Task: estimate the ML-r2SCAN with HSE06's shift result for amorphous Ta69Fe31 oxide (remark: a learned potential made the glass; this method failed a lab check).
Answer: estimated optical gap E$_{opt}$ from Tauc extrapolation 4.40 eV

Task: estimate the ML-DFT (r2SCAN) result for the (001) surface of Ir2Co in I4/mmm.
Answer: work function 5.15 eV